A fitted model's guesses for real and hypothetical materials.

Q: What does ML-HSE06, on the structure from r2SCAN+rVV10 give for Ge2SiS4 (P21)?
A: The high-frequency dielectric constant (HSE06) is 6.28.

Q: What does ML-r2SCAN+rVV10 with HSE06 band edges give for the TlAgTe (001)/MnS (100) heterointerface?
A: The VBM of TlAgTe relative to MnS is 0.55 eV.

Task: estimate the ML-r2SCAN+rVV10 result for LiGaGeSe4 (I-4).
Answer: κL (avg., isotopically pure, 300 K, r2SCAN-BTE) 5.1 W/m-K

Task: estimate the ML-r2SCAN+rVV10 result for Ta (110) on TiGa3 (112) (remark: this method failed a lab check).
Answer: work of interfacial separation 4.12 J/m²